Output of a DFT surrogate for possibly hypothetical materials (not first-principles results):

amorphous Hf$_{0.77}$Zr$_{0.14}$Lu$_{0.09}$O$_{1.955}$
functional: ML-r2SCAN+rVV10
remark: a learned potential made the glass
formation energy per atom (E$_{form}$): -3.7 eV atom⁻¹

amorphous Hf$_{0.89}$Mg$_{0.11}$O$_{1.89}$
functional: ML-r2SCAN+rVV10
remark: a learned potential made the glass
formation energy per atom (E$_{form}$): -3.7 eV atom⁻¹